Estimated by a model fitted to DFT

With surrogate HSE06, we obtain for the In_Hf-Ni_i pair in monoclinic HfO2 (remark: shallow levels aren't counted) a E(+2/+1) − E_VBM of 1.36 eV.

Calculations on a nearest-neighbor pair of interstitial Ni and a missing Si atom in 4H-SiC with surrogate HSE06 (remark: shallow levels aren't counted) yield a -1/-2 level relative to the VBM of 2.11 eV.